Task: estimate the ML-r2SCAN+rVV10 result for Nb₀.₇₆Zn₀.₂₄ metallic glass (remark: a learned potential made the glass).
Answer: Young modulus 111 GPa

Q: What does ML-RPBE give for the (213̄1) face of MgFe₆Ni₂H₄ [P3̄1m, No. 162]?
A: The adsorption energy of atomic carbon at the GGA-RPBE level is 1.76 eV.

Task: estimate the ML-r2SCAN+U result for YCoMnO5 [P4/m].
Answer: formation enthalpy -2.32 eV per atom

Q: What does ML-hybrid DFT (HSE06) give for the (010) face of Zn₃V₄(AsO₄)₆ [P1̄, No. 2] (from the bulk band edges)?
A: The ionization potential is 7.20 eV.

Q: What does ML-hybrid DFT (HSE06) give for Li₄CaV₃O₈ [C2/m, No. 12]?
A: The estimated band-gap energy is 1.55 eV.

Q: What does ML-r2SCAN+rVV10 give for Pm-3m KMgF3(100) on P4/nmm SmSF(001), fit 2 (remark: this method failed a lab check)?
A: The interface separation energy is 0.48 J m⁻².

Task: estimate the ML-hybrid DFT (HSE06) result for Li₄Rh₂O₅ [C2/c, No. 15].
Answer: estimated band-gap energy 3.08 eV

Q: What does ML-hybrid DFT (HSE06) give for KCoB₃O₆ [C222₁, No. 20]?
A: The estimated band-gap energy is 4.89 eV.

Task: estimate the ML-DFT (r2SCAN) result for CuMg2AlSe4 [I-42m].
Answer: r2SCAN-BTE orientationally averaged lattice thermal conductivity at 300 K in the isotopically pure limit 5.7 W m⁻¹ K⁻¹

Task: estimate the ML-r2SCAN+rVV10 with HSE06 band edges result for P63/mmc NbSe2(0001) on Cmcm Sr3Sn2O7(100) (remark: this method failed a lab check).
Answer: electron Schottky barrier 3.20 eV

Q: What does ML-r2SCAN+rVV10 give for BaWO₄(101) (I4₁/a) grown on Pr₂O₂S(0001) (P3̄m1), coincidence cell 2 (remark: this method failed a lab check)?
A: The interface separation energy is 0.58 J m⁻².

Task: estimate the ML model of a dielectric-dependent hybrid + spin-orbit coupling result for a KNbₓSb₁₋ₓO₃ (x = 0.75)/KNbO₃ heterostructure on BaTiO₃(001) (remark: this method failed a lab check).
Answer: valence band offset of KNb₀.₇₅Sb₀.₂₅O₃ with respect to KNbO₃ -0.24 eV

Q: What does ML-r2SCAN+rVV10 give for MgScInS₄ [P4₁22, No. 91]?
A: The m_h is 1.25 mₑ.

Task: estimate the ML-r2SCAN, quasi-harmonic to first order result for K3Li3Fe2F12 [Ia-3d].
Answer: average linear CTE at 300 K (r2SCAN) 28.8 ppm/°C

Task: estimate the ML-r2SCAN+U result for the (0001) face of HgCaO₂ [R3̄m, No. 166] (from the bulk band edges).
Answer: ionization potential 5.15 eV

Q: What does ML-DFT (r2SCAN) give for chalcopyrite LiAlTe₂?
A: The r2SCAN-BTE orientationally averaged lattice thermal conductivity at 300 K in the isotopically pure limit is 7.2 W m⁻¹ K⁻¹.